Sr on amorphous SiO2; ML-DFT (r2SCAN) (remark: a learned potential made the glass); unrelaxed work of separation 3.20 J/m2
magnesium nickel scandium antimonide Mg$_{10}$Ni$_{5}$Sc$_{4}$Sb$_{21}$ [C2/m]; ML-r2SCAN+U; G-modulus 26.7 GPa
strontium ruthenium oxide SrRuO$_{4}$ [P4cc]; ML-r2SCAN and HSE06; optical permittivity ε$_{opt}$ 3.70
orthorhombic WO$_{3}$ [Pbcn], N incorporated on the O sublattice (N$_{O}$), under the most favorable growth conditions for the defect; ML-r2SCAN with HSE06 band edges (remark: further charges may be stable); midgap formation energy 3.03 eV
Bi1 O3 Sb1 [P2$_{1}$/c], neutral O vacancy (V$_{O}$), O-rich conditions; ML-DFT (r2SCAN); formation energy 3.37 eV
ML InSe/IrTe$_{2}$ interface; ML-r2SCAN+rVV10; unrelaxed work of separation W$_{sep}$ 0.28 J/m2
glassy (Al$_{2}$O$_{3}$)$_{0.379}$(ZrO$_{2}$)$_{0.571}$(Nb$_{2}$O$_{5}$)$_{0.05}$; ML-r2SCAN+rVV10 (remark: a learned potential made the glass); tensile modulus 142 GPa
PtGe/c-BN(110) Schottky contact; ML-DFT (r2SCAN); areal energy density of the interface 3.85 J/m2
hafnium tantalum carbide Hf$_{2}$Ta$_{2}$C$_{3}$ [Cm], (001) facet; ML-DFT (r2SCAN); work function 3.72 eV
Al2 K2 La1 S10 Y3 [P-1]; ML-r2SCAN+rVV10; m$_{e}$* 1.20 m_0
lanthanum molybdenum oxide La$_{2}$Mo$_{3}$O$_{12}$ [Pba2], Mo-on-La antisite (Mo$_{La}$); ML-r2SCAN with HSE06 band edges (remark: further charges may be stable); ε(+/0) − E$_{v}$ 3.28 eV
calcium indium iridium nitride Ca$_{7}$In$_{4}$Ir$_{2}$N$_{10}$ [Cm], (010) facet; ML-DFT (r2SCAN); surface formation energy 1.08 J/m2
intermetallic Gd$_{2}$Ni$_{2}$In [P4/mbm]; ML-DFT (r2SCAN); G-modulus 36.8 GPa
glassy Ag$_{19}$P$_{31}$Te$_{50}$; ML-r2SCAN+rVV10 (remark: a learned potential made the glass); formation energy 0.13 eV per atom
As4 Ge1 Sn1 Zn2 [P1], evaluated at temperature T = 300 K; ML-DFT (r2SCAN); lattice thermal conductivity κ$_{pure}$ of isotopically pure material 15.5 W/(m K)
barium vanadium oxide BaV$_{4}$O$_{9}$ [P4/n]; ML-r2SCAN+U; bulk modulus B 49.5 GPa